Formula & Space group & Method & Predicted band gap [eV] \\
\hline
MoBi8As7Se24 & P1 & ML-HSE06 & 1.06 \\